Machine-learning estimates, not calculations

ML-r2SCAN+rVV10 run on NiSi(011) (MnP type) with a V(110) overlayer (remark: this method has passed no lab check, and failed one on pairs that react) finished: reversible work per unit area to separate the interface into two free surfaces = 4.4 J/m²
ML-r2SCAN+rVV10 run on film of cubic Cu3Au(110) on cubic LiBr(100) (remark: this method failed a lab check: work of separation) finished: work per unit area to separate the interface into two free surfaces = 0.5 J/m²
ML-r2SCAN+rVV10 run on Fm-3m Cu(110) on P63/mmc PdTe(0001) finished: work per unit area to separate the interface into two free surfaces = 2.8 J/m²
ML-r2SCAN+rVV10 run on Cmcm YGe3(010) on I4/mmm Ba4As2O(001) (remark: this method failed a lab check: work of separation) finished: work per unit area to separate the interface into two free surfaces = 1 J/m²
ML-r2SCAN+rVV10 run on film of cubic VN(100) on orthorhombic CdP2(100) (remark: this method failed a lab check: work of separation) finished: work per unit area to separate the interface into two free surfaces = 0.7 J/m²
ML-r2SCAN+rVV10 run on Li2O(111) (antifluorite type) with a Ce(111) overlayer (remark: this method failed a lab check: a work of adhesion's change between two substrates) finished: reversible work per unit area to separate the interface into two free surfaces = 0.7 J/m²
ML-r2SCAN+rVV10 run on Cmcm ZrSi2(001) on Pnma CuSbS2(100) (remark: this method failed a lab check: work of separation) finished: work per unit area to separate the interface into two free surfaces = 1.5 J/m²
ML-r2SCAN+rVV10 run on film of cubic LaH2(111) on full-Heusler Co2MnGe(111) finished: work per unit area to separate the interface into two free surfaces = 3.3 J/m²
ML-r2SCAN+rVV10 run on film of hexagonal NdGa2(10-12) on hexagonal V2AlC(0001) finished: work per unit area to separate the interface into two free surfaces = 3.4 J/m²
ML-r2SCAN+rVV10 run on film of cubic BAs(111)B on SiO2(110) [I-42d] finished: work per unit area to separate the interface into two free surfaces = 1.7 J/m²
ML-r2SCAN+rVV10 run on film of monoclinic ZrSe3(001) on monoclinic PbTi3O7(100) finished: work per unit area to separate the interface into two free surfaces = 0.3 J/m²
ML-r2SCAN+rVV10 run on B-terminated MgB2(10−14) (aluminium diboride type) with a Tl(0001) overlayer (remark: this method has passed no lab check, and failed one on pairs that react) finished: reversible work per unit area to separate the interface into two free surfaces = 1.1 J/m²
ML-r2SCAN+rVV10 run on I-42d CuGaSe2(101) on Fm-3m GeTe(110) finished: work per unit area to separate the interface into two free surfaces = 0.6 J/m²
ML-r2SCAN+rVV10 run on film of tetragonal Nb4O5(201) on hexagonal Zr(10-11) finished: work per unit area to separate the interface into two free surfaces = 3.2 J/m²
ML-r2SCAN+rVV10 run on film of tetragonal Zr3Si(110) on orthorhombic SnWO4(010) (remark: this method failed a lab check: work of separation) finished: work per unit area to separate the interface into two free surfaces = 2.4 J/m²
ML-r2SCAN+rVV10 run on P-6m2 WC(11-20) on I4/mmm ZrH2(101) finished: work per unit area to separate the interface into two free surfaces = 3.6 J/m²